Neural-network predictions:

ML-hybrid DFT (HSE06) run on Tl₂Mg₂US₆ (C2/m, #12) finished: estimated Eg^dir = 2.18 eV